Surrogate-model predictions

| compound | symmetry | case | method | remark | result |
|---|---|---|---|---|---|
| zinc-blende CdTe | - | La_Cd substitutional defect paired with the Ta-on-Cd substitution at nearest-neighbour distance | ML-estimated HSE06 | - | energy released by the reaction La_Cd(+1) + Ta_Cd(+1) → La_Cd–Ta_Cd(+2) -0.16 eV |
| zinc-blende GaSb | - | Re on the Ga site paired with a Ga vacancy, q = 0 | ML-predicted HSE06 | - | migration barrier 1.91 eV |
| crystalline InGaZnO4, with Ga and Zn ordered in rows | - | niobium atom occupying a zinc site next to a gallium vacancy | ML-estimated HSE06 | shallow levels aren't counted | transition level for +1/0 relative to the VBM 0.9 eV |
| sapphire (Al2O3) | - | complex of the S-on-O substitution and the H_i defect at nearest-neighbour separation | ML-HSE06 | - | binding energy (positive if they attract) (S_O(0) + H_i(+1) → S_O–H_i(+1)) 0.7 eV |
| hexagonal La2O3 | - | one Br atom in place of a host O atom adjacent to substitutional Ge on the La site | ML-estimated HSE06 | - | binding energy (positive if they attract) (Br_O(+1) + Ge_La(+1) → Br_O–Ge_La(+2)) 0.89 eV |
| 4H-SiC | - | substitutional Cd on the Si sublattice diffusing with a Si vacancy in charge state -2 | ML-estimated r2SCAN | - | migration barrier 3.5 eV |
| β-Ga2O3 | C2/m | nearest-neighbour pair of one N atom in an interstitial position and Al on the Ga sublattice | surrogate HSE06 | - | defect-pair binding energy for Al_Ga(0) + N_i(+2) + h⁺ → Al_Ga–N_i(+3) 0.03 eV |
| α-quartz SiO2 | - | complex of substitutional Ca on the Si sublattice and the Si vacancy | ML-predicted HSE06 | - | binding energy (positive if they attract) (Ca_Si(-2) + v_Si(-4) → Ca_Si–v_Si(-6)) -2.29 eV |
| β-Si3N4 | - | nearest-neighbour pair of Sr on the Si sublattice and the B-on-Si substitution | ML-predicted HSE06 | - | energy gain upon B_Si(-1) + Sr_Si(-2) → B_Si–Sr_Si(-3) -0.58 eV |
| wurtzite AlN | - | C at an interstitial site as a nearest neighbour of the Zr_Al substitutional defect | surrogate HSE06 | - | energy lowering upon pairing, Zr_Al(0) + C_i(-2) → Zr_Al–C_i(-2) 1.49 eV |
| diamond-cubic Ge | Fd-3m | nearest-neighbour configuration of As on the Ge sublattice and one Te atom in place of a host Ge atom | surrogate HSE06 | shallow levels aren't counted | location of ε(+3/+2) above the valence band edge 0.14 eV |
| monoclinic HfO2 | P21/c | nearest-neighbor pair of a Cu interstitial and F replacing an O atom | surrogate HSE06 | - | energy released by the reaction F_O(-1) + Cu_i(-1) → F_O–Cu_i(-2) 1.06 eV |
| cassiterite (SnO2) | - | Ta occupying one Sn site adjacent to the N_i defect | surrogate HSE06 | - | fixed-charge binding energy for Ta_Sn(+1) + N_i(+2) → Ta_Sn–N_i(+3) -0.57 eV |
| hafnon, HfSiO4 | - | vacancy of Hf next to interstitial Ni | ML-predicted HSE06 | - | fixed-charge binding energy for v_Hf(-4) + Ni_i(0) → v_Hf–Ni_i(-4) 1.6 eV |
| zinc-blende GaAs | F-43m | C_Ga-N_As complex | ML-HSE06 | shallow levels aren't counted | 0/-1 thermodynamic level (from VBM) 0.98 eV |
| cubic GaP | - | Sn_Ga-Co_i pair | ML-HSE06 | shallow levels aren't counted | transition level above valence band (+2/+1) 1.39 eV |